Surrogate-model predictions

| formula | space group | case | theory | remark | result |
|---|---|---|---|---|---|
| hafnia (HfO2) | Pca21 | La_{Hf}–P_{O} center | ML-estimated DFT-HSE06 | shallow levels aren't counted | (6+/4+) defect level above the top of the valence band 1.55 eV |
| 4H-silicon carbide | P63mc | Mg_{Si}–Cr_{i} center | estimated DFT-HSE06 | - | binding energy of the complex for Mg_{Si}^{-} + Cr_{i}^{2+} -> (Mg_{Si}–Cr_{i})^{+} (positive if bound) 2.24 eV |